Calculated results with some random noise added

compound & system & theory & remark & ε(-1/-3) above the valence band maximum [eV] \\
\hline
monoclinic HfO2 & V_Hf vacancy next to a lithium interstitial & approximate HSE06 & the atom fills the vacancy & 1.51 \\